Predictions of a model fitted to DFT for possibly hypothetical materials (not calculations).

With ML-r2SCAN+rVV10, we obtain for CsScZnTe3 (space group Cmcm) a vibrational contribution to the free energy at 50 K of 18.7 meV/atom. With ML-r2SCAN+U, we obtain for BaMn$_{3}$Nb$_{4}$O$_{14}$ (space group P2$_{1}$/c, #14) a vibrational contribution to the free energy at 50 K of 63.0 meV/atom. With ML-r2SCAN+rVV10, we obtain for SnBe$_{2}$SiAs$_{4}$ (space group P6/mmm, #191) a vibrational contribution to the free energy at 50 K of 47.6 meV/atom. With ML-r2SCAN+U, we obtain for Cu5P2Se2Br2O12 (space group P1) a vibrational contribution to the free energy at 50 K of 68.7 meV/atom. With ML-r2SCAN meta-GGA, we obtain for Ga4ZnS7 (space group Pmn21) a vibrational contribution to the free energy at 50 K of 41.2 meV/atom. With ML-r2SCAN meta-GGA, we obtain for Ba2Ca24Y3In3Pt6 (space group Fm-3m) a vibrational contribution to the free energy at 50 K of 20.1 meV/atom. With ML-r2SCAN meta-GGA, we obtain for PdCuO$_{2}$ (space group Pmna, #53) a vibrational contribution to the free energy at 50 K of 64.9 meV/atom. Calculations on AlLiCs$_{2}$F$_{6}$ (space group R-3m, #166) with ML-r2SCAN meta-GGA yield a vibrational contribution to the free energy at 50 K of 48.1 meV/atom.